Formula; Symmetry; Theory; Estimated band gap [eV]
Be1 Hg1 Te2; Pbam, orthorhombic; ML-HSE06+D3; 1.6
Cd1 F20 Sb2 Xe4; I-4, tetragonal; ML-HSE; 4.6
Ag16Hg8Sn7VSe8S24; Cm; an ML model of an optimally tuned hybrid with spin-orbit coupling; 1.0
In16 O27 Y2; C2/m, monoclinic; ML-HSE; 2.8
Ba2FeWO8; I-4; ML-HSE; 3.2
K12H16OSi; P21; ML-HSE; 3.3
AgGa3SbPS2; Pmc21; ML-HSE; 1.1
Bi2 Mg7 Te23 Zn16; P1, triclinic; ML-HSEsol; 1.1
Br1 F2 Na1 Pb1; P4mm, tetragonal; ML-HSE; 4.5
Cu1 F5 Mn1; Cmcm, orthorhombic; ML-HSE; 2.9
Hf1 K3 S8 Sc3; R-3m, rhombohedral; ML-HSE; 2.6
Ag1 Ga3 P2 S2; Pmc2_1, orthorhombic; ML-HSE; 1.9
As1 Ni1 Se1; P2_1/c, monoclinic; ML-HSE; 0.0
thallium monosulfide (TlS); I4/mcm, tetragonal; ML-G0W0 with spin-orbit coupling; 1.1
Pt1 Sn1 Te1; P2_13, cubic; ML-HSE; 0.2
Ba1 Ca1 O6 Zr2; Imm2, orthorhombic; ML-G0W0 with spin-orbit coupling; 5.6
Au1 Ga1 La2 O7 Ru1 Ti2; P-43m, cubic; ML-HSE; 1.5
Cs2 H2 Te1; C2/c, monoclinic; ML-HSE; 3.6
Ir1 O16 Po7; P-1, triclinic; ML-HSE; 1.8
Ba2 O6 Pu1 Zr1; Fm-3m, cubic; ML-GW (G₀W₀@r2SCAN); 3.0
Ba2SeSbN; P4/mmm; ML-HSE; 0.0
Al5BO5; P3; ML-HSE; 3.2
alumotantite (aluminum tantalate); -; ML-HSE; 4.9
Ag1 Ca1 La1 S2 Se1; Pnma, orthorhombic; ML-HSE; 2.3